Surrogate-model predictions

{"compound": "HfO2", "space_group": "P21/c", "system": "+1 state of N(i), monoclinic", "method": "surrogate r2SCAN", "migration energy [eV]": 2.33}